ML-r²SCAN+rVV10 predicts that amorphous Si75C11B10Sr4 oxynitride with 25% N (remark: a learned potential made the glass) has a density of 2.54 g/cm³.
ML-r2SCAN gives RuAl on ZnO(10-10) an interface energy of 0.21 J/m².
ML-r²SCAN with HSE06 band edges predicts that interstitial strontium in V2PdSrO8 (P-3m1) (remark: further charges may be stable) has a transition level above valence band (+1/0) of 2.51 eV.
ML-r²SCAN+rVV10 gives YNb5Te8Au6(011) surface (P-1) a work function of 4.60 eV.
ML-r2SCAN gives Ag2GaScZr3 (R3m) a phonon-limited resistivity at 300 K of 92 μΩ cm.
ML-HSE06 + spin-orbit coupling gives the interface of ZnS with MgTe (substrate: GaSb(110)) (remark: this method failed a lab check) an electron barrier from the first layer into the second of 1.51 eV.
ML-r²SCAN+U gives Mn3CrCuAgP6O24 (Pm) a hole mass of 4.3 m_e.
ML-r2SCAN predicts that BiCo2O6 (P42/mnm) has a bulk modulus of 201 GPa.